Estimated by a model fitted to DFT

formula & theory & remark & work of separation [J/m²] \\
\hline
Fm-3m ZrB12(100) on Fm-3m Cs2SnCl6(100) & ML-estimated r2SCAN+rVV10 & this method failed a lab check: work of separation & 0.4 \\
Pt2Si(112)/TaO2(110) stack & ML-estimated r2SCAN+rVV10 & - & 1.5 \\
V(110)/N-terminated tungsten carbide-structured TaN(0001) & ML-estimated r2SCAN+rVV10 & this method has passed no lab check, and failed one on pairs that react & 7 \\
Ta3Al2C(100)/MnSb(10-10) stack & ML-estimated r2SCAN+rVV10 & - & 2.5 \\